Estimated by a model fitted to DFT

surrogate HSE06 predicts that the nearest-neighbour configuration of Cu occupying one Ga site and Ti substituting for Ga in zinc-blende GaAs has an energy lowering upon pairing, Cu_Ga(-2) + Ti_Ga(0) → Cu_Ga–Ti_Ga(-2) of 0.1 eV.
ML-estimated HSE06 gives a manganese interstitial beside titanium substituting for copper in cuprite Cu2O a binding energy evaluated at the valence band's top of -0.93 eV.
surrogate HSE06 predicts that a complex of the Mg-on-Zr substitution and Zn at a site normally held by Hf at nearest-neighbour separation in Hf0.5Zr0.5O2 in hafnia's polar orthorhombic form, with Hf and Zr in alternate (001) planes has a stabilization energy of the pair in Mg_Zr(-1) + Zn_Hf(-1) → Mg_Zr–Zn_Hf(-2) of 0.84 eV.
ML-predicted HSE06 predicts that the 1NN complex of the Te_N substitutional defect with O occupying one N site in wurtzite GaN [P63mc] has a binding energy (positive if they attract) (O_N(+1) + Te_N(+1) + 2 e⁻ → O_N–Te_N(0)) of -0.11 eV.
surrogate HSE06 predicts that Mg at a site normally held by C next to B occupying one Si site in 4H-SiC [P63mc] has a binding energy of the neutral pair of 3.02 eV.
ML-estimated HSE06 gives a Cu_i interstitial beside As on the O site in alpha-quartz GeO2 [P3121] a binding energy (attraction positive) for As_O(+2) + Cu_i(+2) → As_O–Cu_i(+4) of -0.97 eV.
ML-HSE06 predicts that the Re_Hf-N_i pair in monoclinic HfO2 has a stabilization energy of the pair in Re_Hf(+3) + N_i(+2) → Re_Hf–N_i(+5) of -1.32 eV.
ML-predicted HSE06 predicts that the Al_B substitutional defect as a nearest neighbour of P on the N sublattice in cubic BN has a defect-pair binding energy for Al_B(0) + P_N(+2) → Al_B–P_N(+2) of 0 eV.
ML-estimated HSE06 predicts that N on O's site next to interstitial Na in monoclinic ZrO2 has a binding energy (positive if they attract) (Fermi level at the conduction band's bottom) of 0.18 eV.
estimated HSE06 gives the Hf-on-Al substitution and a single Ca atom replacing Al on neighbouring sites in alpha-Al2O3 [R-3c] a binding energy (positive if they attract) (Ca_Al(-1) + Hf_Al(0) → Ca_Al–Hf_Al(-1)) of 0.3 eV.
ML-HSE06 predicts that the Mo-on-Ga substitution paired with one Be atom in an interstitial position at nearest-neighbour distance in β-Ga2O3 has a neutral binding energy of 0.35 eV.
ML-predicted HSE06 predicts that S occupying one As site with an extra O atom between lattice sites as its nearest neighbour in In0.5Ga0.5As, with In and Ga in alternate (001) planes (the real alloy is mostly random) has a binding energy at E_F = mid-gap of 0.26 eV.
surrogate HSE06 gives Si substituting for Ge and one F atom in place of a host Ge atom on neighbouring sites in diamond-cubic Ge [Fd-3m] an energy released by the reaction F_Ge(+2) + Si_Ge(0) → F_Ge–Si_Ge(+2) of 0.3 eV.
ML-HSE06 hybrid DFT predicts that a complex of substitutional sulfur and the vanadium interstitial in Si has a binding energy (positive if they attract) (S_Si(+1) + vanadium_i(+1) → S_Si–vanadium_i(+2)) of 0.74 eV.
ML-HSE06 predicts that a nearest-neighbor pair of a sodium interstitial and an arsenic atom occupying a silicon site in quartz (SiO2) [P3221] has a binding energy at E_F = the conduction band's bottom of 0.82 eV.